Estimates for ideal, clean interfaces

With ML-predicted r2SCAN+rVV10, we obtain for the Bi (0001)/TeO2 (101) (paratellurite structure) interface (remark: this method failed a lab check: a work of adhesion's change between two substrates) a work of separation of 0.3 J m⁻².
With ML-predicted r2SCAN+rVV10, we obtain for a film of I4/mmm NbPd3 (101) on P4/mmm CoPt (100) a work of separation of 5.3 J m⁻².
With ML-predicted r2SCAN+rVV10, we obtain for a film of Cmcm CrB (021) on I41/amd YPO4 (110) (remark: this method failed a lab check: work of separation) a work of separation of 1.5 J m⁻².
With ML-predicted r2SCAN+rVV10, we obtain for a film of Fm-3m TiC (100) on R3m NiS (10-11) a work of separation of 1.8 J m⁻².
With ML-predicted r2SCAN+rVV10, we obtain for a film of R-3c LaAlO3 (10-14) on Fm-3m NaBr (110) a work of separation of 0.5 J m⁻².
With ML-predicted r2SCAN+rVV10, we obtain for Pm-3m YbIn(100) on R-3m RbHoSe2(10-14) (remark: this method failed a lab check: work of separation) a work of separation of 1 J m⁻².
With ML-predicted r2SCAN+rVV10, we obtain for a film of Im-3m Mo (110) on I4/mmm HfH2 (101) a work of separation of 3.6 J m⁻².
Calculations on a film of Pnma SrSnO3 (001) on Pm-3m KMgH3 (110) with ML-predicted r2SCAN+rVV10 yield a work of separation of 2.3 J m⁻².
With ML-predicted r2SCAN+rVV10, we obtain for a film of Pm-3m TbHg (111) on Fd-3m YPt2 (111) a work of separation of 3.8 J m⁻².
Calculations on Pb(001) on Al-ended V2AlC(0001) (211 MAX structure) with ML-predicted r2SCAN+rVV10 (remark: this method has passed no lab check, and failed one on pairs that react) yield a work of separation of 1.4 J m⁻².
With ML-predicted r2SCAN+rVV10, we obtain for a film of Cmmm Ta5B6 (010) on Fd-3m Y2Ti2O7 (100) (remark: this method failed a lab check: work of separation) a work of separation of 1.4 J m⁻².
With ML-predicted r2SCAN+rVV10, we obtain for the AgMg (110)/CoO-terminated PtCoO2 (01−11) (delafossite structure) interface (remark: this method has passed no lab check, and failed one on pairs that react) a work of separation of 2.3 J m⁻².